- Ca2GaReO6 (P21/c): ML-HSE birefringence 0.16
- Sr3Ga3Ge2SbO14 (P321): ML-HSE birefringence 0.03